Surrogate-model predictions for known or invented materials

According to ML-r²SCAN, tetragonal MgAuPt₂ (P4/mmm, No. 123) has an optical dielectric constant (imaginary part, 633 nm) of 22. At the ML-r²SCAN level, cubic Y₆Mg₂₃Ge (Fm3̄m, No. 225) shows an optical dielectric constant (imaginary part, 633 nm) of 22. According to ML-r²SCAN, Lu4SnC2As (P2/c) has an optical dielectric constant (imaginary part, 633 nm) of 13. At the ML-r²SCAN level, monoclinic Ni₂Pt₈Au (C2/m, No. 12) shows an optical dielectric constant (imaginary part, 633 nm) of 25. At the ML-r²SCAN level, tetragonal AuPtAs (P4/nmm, No. 129) shows an optical dielectric constant (imaginary part, 633 nm) of 24. At the ML-r²SCAN level, Sc2Zn3Sn3 (Pmmm) shows an optical dielectric constant (imaginary part, 633 nm) of 31. According to ML-r²SCAN, cubic Zr₆Ga₂₃N (Fm3̄m, No. 225) has an optical dielectric constant (imaginary part, 633 nm) of 32. According to ML-r²SCAN+rVV10, monoclinic La₆AsTe₅ (C2/m, No. 12) has an optical dielectric constant (imaginary part, 633 nm) of 3. According to ML-r²SCAN, NiBi2S2 (Ibam) has an optical dielectric constant (imaginary part, 633 nm) of 17. According to ML-r²SCAN, monoclinic Hf₂S₃ (P2₁/m, No. 11) has an optical dielectric constant (imaginary part, 633 nm) of 5. According to ML-r²SCAN, orthorhombic TaFeSi₂ (Pbam, No. 55) has an optical dielectric constant (imaginary part, 633 nm) of 19. According to ML-r²SCAN, trigonal Th₃SeS₂ (P3̄m1, No. 164) has an optical dielectric constant (imaginary part, 633 nm) of 6. At the ML-r²SCAN level, monoclinic Sr₂Sc₂Cu (C2/c, No. 15) shows an optical dielectric constant (imaginary part, 633 nm) of 12. According to ML-r²SCAN, tetragonal Ca₃Mg₁₂Zn₂Ni₃Rh₄ (I4/mmm, No. 139) has an optical dielectric constant (imaginary part, 633 nm) of 16. At the ML-r²SCAN level, hexagonal La₃Pd₁₃B₂ (P6/mmm, No. 191) shows an optical dielectric constant (imaginary part, 633 nm) of 23. According to ML-r²SCAN, TiCu5AgBe3 (P4mm) has an optical dielectric constant (imaginary part, 633 nm) of 14. According to ML-r²SCAN+rVV10, monoclinic Cu₂PtSe₃ (P2₁/m, No. 11) has an optical dielectric constant (imaginary part, 633 nm) of 13. At the ML-r²SCAN level, rhombohedral ZrCo₃B₂ (R3̄m, No. 166) shows an optical dielectric constant (imaginary part, 633 nm) of 26. At the ML-r²SCAN level, tetragonal Mg₄AlZn₁₀Au₃ (P4/nmm, No. 129) shows an optical dielectric constant (imaginary part, 633 nm) of 24. According to ML-r²SCAN, Ba2AgAu4Zn3 (P-4m2) has an optical dielectric constant (imaginary part, 633 nm) of 16. At the ML-r²SCAN level, Pd3Ru4Ga4 (I-43m) shows an optical dielectric constant (imaginary part, 633 nm) of 22. At the ML-r²SCAN level, Pt2Ga5In4 (Pm) shows an optical dielectric constant (imaginary part, 633 nm) of 29. According to ML-r²SCAN, triclinic Hf₂ZrRhCu₂Ga₃ (P1, No. 1) has an optical dielectric constant (imaginary part, 633 nm) of 20. According to ML-r²SCAN, monoclinic La₃YCo₂ (C2/m, No. 12) has an optical dielectric constant (imaginary part, 633 nm) of 21. At the ML-r²SCAN level, monoclinic Sc₆P₂S (P2₁/c, No. 14) shows an optical dielectric constant (imaginary part, 633 nm) of 12. According to ML-r²SCAN, hexagonal BaAg₄Au (P6̄, No. 174) has an optical dielectric constant (imaginary part, 633 nm) of 10. At the ML-r²SCAN level, monoclinic Pt₃AuB (C2/m, No. 12) shows an optical dielectric constant (imaginary part, 633 nm) of 16. According to ML-r²SCAN, TiAl3InAu4 (R3) has an optical dielectric constant (imaginary part, 633 nm) of 30. According to ML-r²SCAN, trigonal SrYErSn (P3̄m1, No. 164) has an optical dielectric constant (imaginary part, 633 nm) of 14. According to ML-r²SCAN, tetragonal YV₂Mn₃ (P4/mmm, No. 123) has an optical dielectric constant (imaginary part, 633 nm) of 17. According to ML-r²SCAN, cubic Ag₇Al (Fm3̄m, No. 225) has an optical dielectric constant (imaginary part, 633 nm) of 6. According to ML-r²SCAN, orthorhombic PuPd (Pnma, No. 62) has an optical dielectric constant (imaginary part, 633 nm) of 19.